{"formula": "non-crystalline tantalum-silicon-carbon (24 at.% Ta, 24 at.% Si and 52 at.% C, ρ = 2.609 g/cm³)", "xc": "ML-r2SCAN+rVV10", "remark": "a learned potential made the glass", "Young's modulus [GPa]": 239}
{"formula": "non-crystalline Ta21.1Ti6.5Sr3.4O69", "xc": "ML-r2SCAN+rVV10", "remark": "a learned potential made the glass", "Young's modulus [GPa]": 90}
{"formula": "non-crystalline arsenic-tellurium-selenium (38 at.% As, 47 at.% Te and 15 at.% Se)", "xc": "ML-r2SCAN+rVV10", "remark": "a learned potential made the glass", "Young's modulus [GPa]": 18.2}
{"formula": "amorphous Hf72Nb18Si10 oxide", "xc": "ML-r2SCAN+rVV10", "remark": "a learned potential made the glass", "Young's modulus [GPa]": 125}
{"formula": "non-crystalline Sn24.8Si4.2W3.2O67.7", "xc": "ML-r2SCAN+rVV10", "remark": "a learned potential made the glass", "Young's modulus [GPa]": 104}
{"formula": "amorphous Ni51Zr39Mo10 oxide", "xc": "ML-r2SCAN+rVV10", "remark": "a learned potential made the glass", "Young's modulus [GPa]": 113}
{"formula": "amorphous Si65W20Y10H5 at 2.540 g/cm³", "xc": "ML-r2SCAN+rVV10", "remark": "a learned potential made the glass", "Young's modulus [GPa]": 147}
{"formula": "amorphous Ti60La34Si6 oxide", "xc": "ML-r2SCAN+rVV10", "remark": "a learned potential made the glass", "Young's modulus [GPa]": 100}
{"formula": "non-crystalline Ga24.2Al14.5Zn1.6O59.7", "xc": "ML-r2SCAN+rVV10", "remark": "a learned potential made the glass", "Young's modulus [GPa]": 127}
{"formula": "non-crystalline barium-silicon-hydrogen (70 at.% Ba, 7 at.% Si and 23 at.% H, ρ = 1.876 g/cm³)", "xc": "ML-r2SCAN+rVV10", "remark": "a learned potential made the glass", "Young's modulus [GPa]": 19.8}
{"formula": "non-crystalline Ba35.7Ti9.5O54.8", "xc": "ML-r2SCAN+rVV10", "remark": "a learned potential made the glass", "Young's modulus [GPa]": 42.7}
{"formula": "amorphous Co79P16Zr5", "xc": "ML-DFT-r2SCAN", "remark": "a learned potential made the glass; the modulus is about 15% above a fully relaxed glass's", "Young's modulus [GPa]": 159}
{"formula": "non-crystalline Al33.3Ba8.3O58.3", "xc": "ML-r2SCAN+rVV10", "remark": "a learned potential made the glass", "Young's modulus [GPa]": 95}
{"formula": "non-crystalline Zn27.9Ge7.1W4.2Ga2.5O58.3", "xc": "ML-r2SCAN+rVV10", "remark": "a learned potential made the glass", "Young's modulus [GPa]": 80}
{"formula": "non-crystalline silicon-nitrogen-oxygen-hydrogen (30 at.% Si, 37 at.% N, 6 at.% O and 27 at.% H, ρ = 2.417 g/cm³)", "xc": "ML-r2SCAN+rVV10", "remark": "a learned potential made the glass", "Young's modulus [GPa]": 121}
{"formula": "non-crystalline germanium-tellurium-selenium (47 at.% Ge, 10 at.% Te and 43 at.% Se)", "xc": "ML-r2SCAN+rVV10", "remark": "a learned potential made the glass", "Young's modulus [GPa]": 27.5}
{"formula": "non-crystalline Hf12.4Al9.9W9.5O68.2", "xc": "ML-r2SCAN+rVV10", "remark": "a learned potential made the glass", "Young's modulus [GPa]": 89}
{"formula": "non-crystalline bismuth-carbon-hydrogen (63 at.% Bi, 14 at.% C and 23 at.% H, ρ = 1.954 g/cm³)", "xc": "ML-r2SCAN+rVV10", "remark": "a learned potential made the glass", "Young's modulus [GPa]": 36.0}
{"formula": "non-crystalline tellurium-selenium (49 at.% Te and 51 at.% Se)", "xc": "ML-r2SCAN+rVV10", "remark": "a learned potential made the glass", "Young's modulus [GPa]": 16.8}
{"formula": "amorphous Nb65Ca21B14 oxynitride with 8% N", "xc": "ML-r2SCAN+rVV10", "remark": "a learned potential made the glass", "Young's modulus [GPa]": 75}
{"formula": "amorphous tin-gallium-arsenic (74 at.% Sn, 17 at.% Ga and 9 at.% As)", "xc": "ML-r2SCAN+rVV10", "remark": "a learned potential made the glass", "Young's modulus [GPa]": 47.6}
{"formula": "amorphous hafnium-indium-germanium (58 at.% Hf, 32 at.% In and 10 at.% Ge)", "xc": "ML-r2SCAN+rVV10", "remark": "a learned potential made the glass", "Young's modulus [GPa]": 93}
{"formula": "amorphous As21Te79", "xc": "ML-r2SCAN+rVV10", "remark": "a learned potential made the glass", "Young's modulus [GPa]": 18.8}
{"formula": "non-crystalline B18.9W10.4Si7.8O38.4N24.5", "xc": "ML-r2SCAN+rVV10", "remark": "a learned potential made the glass", "Young's modulus [GPa]": 84}
{"formula": "non-crystalline germanium-antimony-selenium (14 at.% Ge, 32 at.% Sb and 54 at.% Se)", "xc": "ML-r2SCAN+rVV10", "remark": "a learned potential made the glass", "Young's modulus [GPa]": 20.6}
{"formula": "non-crystalline Ga22.8Zn7.3In6.5Sn4.1O59.3", "xc": "ML-r2SCAN+rVV10", "remark": "a learned potential made the glass", "Young's modulus [GPa]": 113}
{"formula": "non-crystalline Sn20.4Si9.2In4.4O65.9", "xc": "ML-r2SCAN+rVV10", "remark": "a learned potential made the glass", "Young's modulus [GPa]": 101}
{"formula": "non-crystalline Ta23Zr2.7Zn2.4Ti2.1O69.7", "xc": "ML-r2SCAN+rVV10", "remark": "a learned potential made the glass", "Young's modulus [GPa]": 97}
{"formula": "amorphous Si5Sb70Al25", "xc": "ML-r2SCAN+rVV10", "remark": "a learned potential made the glass", "Young's modulus [GPa]": 44.3}
{"formula": "non-crystalline zirconium-boron-phosphorus (16 at.% Zr, 30 at.% B and 54 at.% P)", "xc": "ML-DFT-r2SCAN", "remark": "a learned potential made the glass; the modulus is about 15% above a fully relaxed glass's", "Young's modulus [GPa]": 110}
{"formula": "amorphous As63Sn10Sb4Te23", "xc": "ML-r2SCAN+rVV10", "remark": "a learned potential made the glass", "Young's modulus [GPa]": 28.3}
{"formula": "non-crystalline germanium-antimony-tellurium-selenium (50 at.% Ge, 13 at.% Sb, 29 at.% Te and 8 at.% Se)", "xc": "ML-r2SCAN+rVV10", "remark": "a learned potential made the glass", "Young's modulus [GPa]": 35.9}